Estimated by a model fitted to DFT

[surrogate HSE06] θ-Al2O3 (space group C2/m), Fe on Al's site next to interstitial N: energy gain upon Fe_Al(0) + N_i(+1) → Fe_Al–N_i(+1) = 0.32 eV